Estimated by a model fitted to DFT

We ran ML-estimated r²SCAN+rVV10 on trigonal TiSe2(0001)/orthorhombic KCuO2(110) (remark: this method failed a lab check: work of separation) and found that its W_sep is 0.27 J m⁻².
We ran ML-estimated r²SCAN+rVV10 on hexagonal NbN(10-10)/cubic LaTe(100) and found that its W_sep is 1.98 J m⁻².
When a K(110) coating on C-terminated Ti3AlC(111) is calculated with ML-estimated r²SCAN+rVV10 (remark: this method has passed no lab check, and failed one on pairs that react), the W_sep is 1.27 J m⁻².
We ran ML-estimated r²SCAN+rVV10 on Mo(110) on Li2O(110) (antifluorite structure) (remark: this method failed a lab check: a work of adhesion's change between two substrates) and found that its W_sep is 1.57 J m⁻².